1. AlB2-type terbium diboride, B vacancy hopping, path: the easiest: ML-r2SCAN on a learned potential's paths activation barrier for hopping 2.6 eV
2. AlAsSi₂ (I-42d, tetragonal), Al vacancy hopping, ion charge: 3, path: the easiest: ML-HSE06 on a learned potential's paths activation barrier for hopping 1.4 eV
3. Y3ScIn (Cmcm), In migration by the vacancy mechanism, path: the easiest: ML-r2SCAN on a learned potential's paths activation barrier for hopping 1.7 eV
4. Ca3RhBi3 (Cmce), Rh migration by the vacancy mechanism, path: the easiest: ML-r2SCAN on a learned potential's paths activation barrier for hopping 1.4 eV